compound & symmetry & case & functional & remark & result \\
\hline
hexagonal SiC & P6$_3$mc & point defect Ta$_{Si}$, in the growth that favours it most & ML-r2SCAN with HSE06 band edges & further charges may be stable & ΔH$_f$ (E$_F$ = E$_{VBM}$ + E$_g$/2) 3.10 eV \\
rhombohedral As$_2$S$_3$ & R$\bar{3}$m & point defect V$_{As}$, in the growth that favours it most & ML-r2SCAN+rVV10 with HSE06 band edges & further charges may be stable & ΔH$_f$ (E$_F$ = E$_{VBM}$ + E$_g$/2) -0.08 eV \\
cubic Mg$_6$SnO$_8$ & Fm$\bar{3}$m & point defect O$_{i}$, in the growth that favours it most & ML-r2SCAN with HSE06 band edges & further charges may be stable & ΔH$_f$ (E$_F$ = E$_{VBM}$ + E$_g$/2) 3.18 eV \\
monoclinic Y$_6$Ge$_3$Te$_8$Se$_4$ & C2/m & point defect Te$_{i}$, in the growth that favours it most & ML-r2SCAN+rVV10 with HSE06 band edges & further charges may be stable & ΔH$_f$ (E$_F$ = E$_{VBM}$ + E$_g$/2) 1.44 eV \\
GeSeS & P21/c & Sb on Ge's site & an ML model of the study of a defect (r2SCAN+rVV10, against HSE06's band edges) & further charges may be stable & defect formation energy at mid-gap under the most favorable growth conditions 1.12 eV \\
orthorhombic Mg$_3$TeO$_6$ & Pna2$_1$ & point defect Mg$_{Te}$, in the growth that favours it most & ML-r2SCAN with HSE06 band edges & further charges may be stable & ΔH$_f$ (E$_F$ = E$_{VBM}$ + E$_g$/2) 5.51 eV \\
orthorhombic ZnAs & - & point defect P$_{As}$, in the growth that favours it most & ML-r2SCAN with HSE06 band edges & further charges may be stable & ΔH$_f$ (E$_F$ = E$_{VBM}$ + E$_g$/2) 0.17 eV \\
Al2Si4O11 & P-1 & interstitial Cu, in the growth that favours it most & ML-r2SCAN+rVV10 with HSE06 band edges & further charges may be stable & ΔH$_f$ (E$_F$ = E$_{VBM}$ + E$_g$/2) 1.80 eV \\
MgV2O6 & Cmce & N on O's site, in the growth that favours it most & ML-r2SCAN with HSE06 band edges & further charges may be stable & ΔH$_f$ (E$_F$ = E$_{VBM}$ + E$_g$/2) 4.17 eV \\
monoclinic Sr$_2$As$_6$O$_{17}$ & P2$_1$ & point defect Sr$_{i}$, in the growth that favours it most & ML-r2SCAN with HSE06 band edges & further charges may be stable & ΔH$_f$ (E$_F$ = E$_{VBM}$ + E$_g$/2) 2.02 eV \\
tetragonal Cu$_2$CdGeSe$_4$ & I$\bar{4}$2m & point defect Cu$_{Cd}$, in the growth that favours it most & ML-r2SCAN with HSE06 band edges & further charges may be stable & ΔH$_f$ (E$_F$ = E$_{VBM}$ + E$_g$/2) 0.26 eV \\
monoclinic Ca$_4$LaO(BO$_3$)$_3$ & Cm & point defect N$_{O}$, in the growth that favours it most & ML-r2SCAN with HSE06 band edges & further charges may be stable & ΔH$_f$ (E$_F$ = E$_{VBM}$ + E$_g$/2) 1.71 eV \\